Estimated by a model fitted to DFT

formula & symmetry & case & functional & remark & result \\
\hline
monoclinic ZrO2 & P21/c & C interstitial as a nearest neighbour of interstitial F & ML-predicted HSE06 & shallow levels aren't counted & thermodynamic charge transition level (+1/0) from the valence band 3.03 eV \\
4H-SiC & P63mc & vanadium (V, which isn't a vacancy) on Si's site next to interstitial Be & estimated HSE06 & shallow levels aren't counted & transition level above valence band (+1/-1) 2.55 eV \\
α-GaN & - & extra Cu atom between lattice sites next to O substituting for N & estimated HSE06 & shallow levels aren't counted & transition level for +2/0 relative to the VBM 2.37 eV \\
α-Al2O3 & - & Fe on Al's site next to a vacancy of Al & surrogate HSE06 & shallow levels aren't counted & position of the +3/+2 level above the VBM 0.09 eV \\
quartz (SiO2) & P3221 & Sb at a Si site beside an As atom occupying a Si site & ML-predicted HSE06 & shallow levels aren't counted & transition level above valence band (+2/0) 2.92 eV \\
wurtzite AlN & - & Be on Al's site next to La on Al's site & ML-HSE06 & shallow levels aren't counted & (+1/0) level measured from the valence band maximum 0.64 eV \\
hexagonal La2O3 & - & first-neighbour pair formed by Ga on the La sublattice and the Cl interstitial & estimated HSE06 & shallow levels aren't counted & ε(+3/+2) referenced to the valence band edge 0.45 eV \\
monoclinic Ga2O3 & - & first-neighbour pair formed by the Zn-on-Ga substitution and Sb occupying one Ga site & ML-estimated HSE06 & shallow levels aren't counted & transition level above valence band (+2/+1) 0.29 eV \\
wurtzite ZnO & - & Sn on Zn's site next to interstitial O & ML-HSE06 & shallow levels aren't counted & E(+1/0) − E_VBM 2.16 eV \\
zinc-blende ZnSe & F-43m & C on the Se sublattice immediately neighbouring one N atom in an interstitial position & ML-HSE06 & shallow levels aren't counted & transition level above valence band (0/-1) 1.15 eV \\
monoclinic HfO2 & - & Y_Hf substitutional defect adjacent to the Fe interstitial & ML-estimated HSE06 & shallow levels aren't counted & location of ε(+3/+2) above the valence band edge 1.01 eV \\
bulk hexagonal BN & - & P on the N sublattice and Li occupying one B site on neighbouring sites & estimated HSE06 & shallow levels aren't counted & thermodynamic charge transition level (+2/0) from the valence band 1.92 eV \\
zinc-blende InP & - & Sc on In's site next to Ti on In's site & ML-predicted HSE06 & shallow levels aren't counted & +1/0 ionization level above the VBM 1.04 eV \\
rhombohedral LaAlO3 & - & nearest-neighbour configuration of Mg on the Al sublattice and B occupying one La site & ML-HSE06 & shallow levels aren't counted & E(-1/-3) − E_VBM 4.66 eV \\
InGaZnO4 & P2/m & As on Zn's site next to Zr on Ga's site, an ordered alloy & ML-estimated HSE06 & shallow levels aren't counted & ε(+4/+2) above the valence band maximum 1.45 eV \\
alpha-quartz GeO2 & P3121 & La atom occupying a Ge site paired with Sc on the Ge site & estimated HSE06 & shallow levels aren't counted & (-1/-2) level measured from the valence band maximum 3.11 eV \\
beta-Si3N4 & - & nearest-neighbor pair of yttrium on the silicon site and carbon on the silicon site & ML-HSE06 & shallow levels aren't counted & +1/0 thermodynamic level (from VBM) 0.49 eV \\